Surrogate-model predictions

Compound; Symmetry; Case; Theory; Remark; Result
GaN; -; Sc_Ga–Nb_Ga pair; surrogate HSE06 hybrid DFT; -; complex binding energy (positive = bound) for Fermi level at the conduction band minimum 0.22 eV
4H-SiC; -; P_C–Mg_C pair; surrogate HSE06 hybrid DFT; -; complex binding energy (positive = bound) for Fermi level at the valence band maximum -0.53 eV
InP; -; Sc_In–Al_In pair; ML-estimated HSE06 hybrid DFT; -; complex binding energy (positive = bound) for Al_In× + Sc_In× ⇌ (Al_In–Sc_In)× -0.04 eV
β-Si3N4; -; V_N–Cd_Si pair; ML-HSE06 hybrid DFT; shallow levels aren't counted; (−1/−2) double acceptor level above the valence band 4.35 eV
ZnSe; -; V_Zn–Mg_Zn pair; ML-HSE06 hybrid DFT; -; complex binding energy (positive = bound) for Mg_Zn× + V_Zn× ⇌ (Mg_Zn–V_Zn)× 0.23 eV
fluorite-type NiSi2; -; O–vacancy pair moving on the Ni sublattice; ML-estimated r2SCAN meta-GGA; -; migration barrier 2.82 eV
zinc-blende GaAs; F-43m; Ga on As's site next to P on As's site; estimated HSE06 hybrid DFT; -; complex binding energy (positive = bound) for Fermi level in the middle of the gap 0.13 eV
anatase TiO2; No. 141; Li_i–Be_Ti pair; ML-predicted HSE06 hybrid DFT; shallow levels aren't counted; (+2/+1) double donor level above the valence band 0.67 eV
ZnO; -; Fe_i–Sb_Zn pair; ML-estimated HSE06 hybrid DFT; -; complex binding energy (positive = bound) for Sb_Zn• + Fe_i× ⇌ (Sb_Zn–Fe_i)• 0.32 eV
HfSiO4; I41/amd; Co migration by the interstitial mechanism, zircon-type, charge +2; ML-estimated r2SCAN meta-GGA; -; migration barrier 0.57 eV
o-HfO2; No. 29; N_i–Mn_i pair; ML-estimated HSE06 hybrid DFT; -; complex binding energy (positive = bound) for neutral pair from neutral constituents 1.95 eV
α-Al2O3; No. 167; Ti_Al–Te_O pair; estimated HSE06 hybrid DFT; shallow levels aren't counted; (+1/0) donor level below the conduction band 3.78 eV
cubic Y2O3; No. 206; Cl_i–V_O pair; ML-estimated HSE06 hybrid DFT; -; complex binding energy (positive = bound) for V_O× + Cl_i′ ⇌ (V_O–Cl_i)′ 0.65 eV
ZnTe; -; Ni_i–As_Zn pair; ML-HSE06 hybrid DFT; shallow levels aren't counted; (+2/+1) double donor level above the valence band 0.13 eV
zinc-blende CdTe; F-43m; N on Te's site next to N on Te's site; estimated HSE06 hybrid DFT; -; complex binding energy (positive = bound) for N_Te′ + N_Te′ ⇌ (N_Te–N_Te)′′ -0.34 eV
alpha-quartz SiO2; -; Zr_Si–Na_Si pair; ML-estimated HSE06 hybrid DFT; -; complex binding energy (positive = bound) for Na_Si′′ + Zr_Si× ⇌ (Na_Si–Zr_Si)′′ 0.59 eV
zinc-blende GaP; F-43m; I on P's site next to interstitial P; surrogate HSE06 hybrid DFT; -; complex binding energy (positive = bound) for neutral pair from neutral constituents 1.44 eV
InGaZnO4; No. 10; V_In–Si_In pair, ordered arrangement of the alloy atoms; estimated HSE06 hybrid DFT; -; complex binding energy (positive = bound) for Si_In• + V_In× ⇌ (Si_In–V_In)• 0.83 eV
cubic BAs; -; complex formed by copper replacing boron and yttrium replacing boron; estimated HSE06 hybrid DFT; -; complex binding energy (positive = bound) for Cu_B• + Y_B× ⇌ (Cu_B–Y_B)• 0.43 eV
m-ZrO2; -; Mg_Zr–Ca_Zr pair; ML-predicted HSE06 hybrid DFT; shallow levels aren't counted; (0/−2) transition level below the conduction band 3.88 eV
Si; -; C_i–V_Si pair; surrogate HSE06 hybrid DFT; -; complex binding energy (positive = bound) for Fermi level in the middle of the gap 3.23 eV
MgO; -; Zr_Mg–Sc_Mg pair; surrogate HSE06 hybrid DFT; -; complex binding energy (positive = bound) for neutral pair from neutral constituents 0.58 eV
zircon (ZrSiO4); -; Be_i–Ta_Zr pair; ML-HSE06 hybrid DFT; -; complex binding energy (positive = bound) for Ta_Zr′′′ + Be_i× ⇌ (Ta_Zr–Be_i)′′′ 1.2 eV
HfZrO4; No. 7; N_i–Al_Hf pair, ordered arrangement of the alloy atoms; surrogate HSE06 hybrid DFT; shallow levels aren't counted; (+1/0) donor level below the conduction band 3 eV